cubic SnGaTi₆ (space group Pm3̄, no. 200); ML-r²SCAN; sound velocity vT (shear mode): 3.29 km s⁻¹
Li2Cu5Ge4O14 (space group P-1); ML-r²SCAN; sound velocity vT (shear mode): 2.85 km s⁻¹
cubic PdHgCr₂Se₄S (space group F4̄3m, no. 216); ML-r2SCAN+rVV10; sound velocity vT (shear mode): 1.48 km s⁻¹
cubic In₂Ir₂₁B₆ (space group Fm3̄m, no. 225); ML-r²SCAN; sound velocity vT (shear mode): 2.51 km s⁻¹
tetragonal IrBa₂O₄ (space group I4₁/acd, no. 142); ML-r²SCAN; sound velocity vT (shear mode): 2.47 km s⁻¹
hexagonal IrTa₄N₂P (space group P6̄m2, no. 187); ML-r²SCAN; sound velocity vT (shear mode): 3.07 km s⁻¹
rhombohedral InMg₂SbSe₆ (space group R3, no. 146); ML-r²SCAN; sound velocity vT (shear mode): 2.14 km s⁻¹
PdSi2 (space group Pa-3); ML-r²SCAN; sound velocity vT (shear mode): 2.20 km s⁻¹